Formula; Space group; Case; Method; Result
Ca2ScTcO6; P21/c; -; ML-HSE06; estimated bandgap 1.16 eV
WMo2Te6(31-2) surface; Cm; from the bulk band edges; ML-HSE06; valence band maximum below the vacuum level 5.05 eV